Output of a DFT surrogate for materials that may not exist (not calculations)

crystal, symmetry, theory, remark, highest-frequency Γ mode without LO–TO splitting [cm^-1]
Hf₁₅SrO₃₁, P1̄, ML-r2SCAN, without LO-TO splitting, 804